ML-DFT (r2SCAN) predicts that Ag3 La2 Mn2 in P-3m1 has a minimum Drude plasma frequency over polarization directions of 2.21 eV.
ML-DFT (r2SCAN) predicts that B6 Cr2 Ta1 in P6/mmm has a minimum Drude plasma frequency over polarization directions of 3.44 eV.
ML-r²SCAN+rVV10 gives Ca2 Ga1 O1 Sb1 in P21/m a minimum Drude plasma frequency over polarization directions of 0.63 eV.
ML-DFT (r2SCAN) predicts that Ba2 In4 Ir1 Pd1 in Amm2 has a minimum Drude plasma frequency over polarization directions of 3.05 eV.